LiTl (100) on a WSe<sub>2</sub> (0001) substrate / ML-r2SCAN+rVV10 / interface dipole Δ -1.1 eV